# Values estimated by a neural network for real and hypothetical materials (not calculations)

Q: What does ML-r2SCAN+U shifted to the HSE06 gap give for triclinic ZnCd2GaO6 [P1]?
A: The predicted absorption threshold measured from the band-gap energy is 0.10 eV.

Task: estimate the ML-r2SCAN+rVV10 shifted to the HSE06 gap result for Rb2TiBr4Cl2 [C2/m].
Answer: predicted absorption threshold measured from the band-gap energy 0.17 eV

Q: What does ML-r2SCAN shifted to the HSE06 gap give for trigonal SrMgMo2O8 [P-3m1]?
A: The predicted absorption threshold measured from the band-gap energy is 0.10 eV.

Task: estimate the ML-r2SCAN+U shifted to the HSE06 gap result for rhombohedral MgMnScO4 [R-3m].
Answer: predicted absorption threshold measured from the band-gap energy 0.17 eV

Task: estimate the ML-r2SCAN+U shifted to the HSE06 gap result for monoclinic Co2Ti3O8 [C2/m].
Answer: predicted absorption threshold measured from the band-gap energy 0.29 eV

Q: What does ML-r2SCAN+rVV10 shifted to the HSE06 gap give for orthorhombic KLiUTe3 [Cmcm]?
A: The predicted absorption threshold measured from the band-gap energy is 0.21 eV.

Task: estimate the ML-r2SCAN+rVV10 shifted to the HSE06 gap result for monoclinic Sn3WO6 [P21/c].
Answer: predicted absorption threshold measured from the band-gap energy 0.21 eV

Q: What does ML-r2SCAN shifted to the HSE06 gap give for Sr2MgS3 [P-3m1]?
A: The predicted absorption threshold measured from the band-gap energy is 0.61 eV.

Task: estimate the ML-r2SCAN shifted to the HSE06 gap result for monoclinic CsNCr2O4F2 [P21/c].
Answer: predicted absorption threshold measured from the band-gap energy 0.04 eV

Q: What does ML-r2SCAN shifted to the HSE06 gap give for trigonal CsAlMo2O8 [P-3m1]?
A: The predicted absorption threshold measured from the band-gap energy is 0.11 eV.

Task: estimate the ML-r2SCAN+U shifted to the HSE06 gap result for triclinic MgAl2SiO6 [P-1].
Answer: predicted absorption threshold measured from the band-gap energy 0.31 eV

Task: estimate the ML-r2SCAN shifted to the HSE06 gap result for cubic CuHf2O5 [I213].
Answer: predicted absorption threshold measured from the band-gap energy 0.05 eV